To the reader: each result here is what a machine-learned model estimates the named functional would give, not a calculation or measurement. Some random noise has been added.

For Ir(111) in contact with RuB2(110) (ruthenium diboride type) across an interface containing 3.0e14 F atoms per square centimetre (remark: not checked against measurements), the ML-estimated DFT (r2SCAN) relaxed separation work (lower of the values for leaving the impurity on the film or on the substrate) is 1.5 J/m^2.
What does ML-estimated DFT (r2SCAN) give for the work of separation of the Au(111)/Nb2O5(111) (B-type pentoxide type) stack with Cl at a coverage of 0.93 ML between the layers (remark: not checked against measurements)? about 0.0 J/m^2.
In the ML-estimated DFT (r2SCAN) description of the Ta interstitial at the interface that Si(001) forms with NbC (remark: an idealized interface), the segregation energy (dopant energy at the best interface site minus that inside the semiconductor) is -1.8 eV.
For P on the Si sublattice in the interfacial region of Pd/Si(110) (remark: an idealized interface), the ML-estimated DFT (r2SCAN) dopant segregation energy (positive if the dopant prefers the semiconductor interior to every interface site) is about -2.2 eV.
Estimated best-site segregation energy for the ZrGe2/Ge(111) interface with B occupying one Ge site (remark: an idealized interface) (ML-estimated DFT (r2SCAN)): -0.05 eV.
The ML-estimated DFT (r2SCAN) value of the segregation energy (negative when the best interface site is more stable than a site inside the semiconductor) for Bi at a site normally held by Si at an interface site in the Mo/Si(110) stack (remark: an idealized interface) is -0.3 eV.
Checked the ML-estimated hybrid DFT (HSE06) pair binding energy (neutral charge states, negative if unbound) for Ca occupying one Te site in the first coordination shell of an extra Cl atom on the monolayer in ML MoTe2 and got about 2.69 eV.
ML-estimated DFT (r2SCAN) bulk-to-interface segregation energy for an interface between PdGe (MnP type) and Si(111) containing one Te atom in place of a host Si atom (remark: an idealized interface): -1.73 eV.
The entry for a vacancy of Hf next to interstitial N in monoclinic HfO2 (P21/c) records the ML-estimated hybrid DFT (HSE06) E_b for neutral pair from neutral constituents (energy cost of separating the pair) as 5.2 eV.
The ML-estimated DFT (r2SCAN) prediction for the work of separation (relaxed, with the impurity staying on whichever surface gives the lower energy) of the interface between Sn(100) and YF3(010) (β-YF3 type) containing a sheet density of 1.4e15 Mn atoms per cm² (remark: not checked against measurements) is about 0.55 J/m^2.
ML-estimated hybrid DFT (HSE06) puts the complex binding energy for neutral defects (energy released on pairing) for Se on Si's site next to interstitial Fe in diamond cubic Si (Fd-3m) at 0.6 eV.
For reference, the ML-estimated hybrid DFT (HSE06) binding energy (> 0 is attractive) for neutral pair from neutral constituents for Fe on Hf's site next to interstitial W in HfO2 (Pca21) is 8.7 eV.
The ML-estimated hybrid DFT (HSE06) binding energy (positive if they attract) (between neutral defects) for a pair made of Cd at the La position and Ti in an interstitial position (Cd_La–Ti_i) in rhombohedral AlLaO3 (R-3c, #167) is about 6.4 eV.
Going by ML-estimated hybrid DFT (HSE06), the pair binding energy (> 0 is attractive) for neutral pair from neutral constituents for a vacancy of Zn next to Sb on O's site in InGaZnO4 (P2/m, an ordered alloy) should be 5.6 eV.
With exchange and correlation described by ML-estimated r²SCAN+rVV10, the interfacial work of separation for CuAu(101) on WO3(001) (monoclinic tungsten trioxide type) with C at a dose of 1.3e15 cm^-2 where the two meet (remark: this method failed a lab check: a work of adhesion's change between two substrates) is about 0.37 J/m^2.
As for a Se–vacancy defect pair (Se<sub>Te</sub>–V<sub>Te</sub>) in zincblende CdTe, the association energy (positive = bound) for neutral pair from neutral constituents with ML-estimated hybrid DFT (HSE06) comes out at 0.2 eV.
